Estimated by a model fitted to DFT

Within estimated r2SCAN+rVV10, Hf3Al3C5(0001)/Ba2Nb5O9(001) is found to have a work of separation W_sep of 2.22 J/m2. Within estimated r2SCAN+rVV10, P21/c Pd7Se2(001) on P42/mnm SnO2(100) (remark: this method failed a lab check: work of separation) is found to have a work of separation W_sep of 0.88 J/m2. Within estimated r2SCAN+rVV10, Pm-3m MgAg(111) on P-3m1 Sc2C(01-11) is found to have a work of separation W_sep of 1.89 J/m2. Within estimated r2SCAN+rVV10, ThRh3(100)/TiAl(001) is found to have a work of separation W_sep of 7.12 J/m2. Within estimated r2SCAN+rVV10, Ba(110) on a rock salt-type VC(001) substrate (remark: this method has passed no lab check, and failed one on pairs that react) is found to have a work of separation W_sep of 1.61 J/m2. Within estimated r2SCAN+rVV10, Bi(0001) on NaTaO3(001) (orthorhombic perovskite structure) (remark: this method failed a lab check: a work of adhesion's change between two substrates) is found to have a work of separation W_sep of 0.33 J/m2. Within estimated r2SCAN+rVV10, LaZn(110)/Au(111) is found to have a work of separation W_sep of 2.72 J/m2. V3S(101)/B(01-12) was studied in estimated r2SCAN+rVV10 (remark: this method failed a lab check: work of separation), where its work of separation W_sep equals 4.01 J/m2.